Calculated results with some random noise added

Within approximate HSE06, the C–C complex (C_Si–C_i) in Si-I is found to have a binding energy (positive if they attract) (C_Si(0) + C_i(-1) → C_Si–C_i(-1)) of 1.18 eV.

Within approximate r2SCAN, Zn_i diffusion in BN (F-43m, No. 216) (zinc-blende, q=+2) is found to have a migration barrier (in all three dimensions) of 1.78 eV.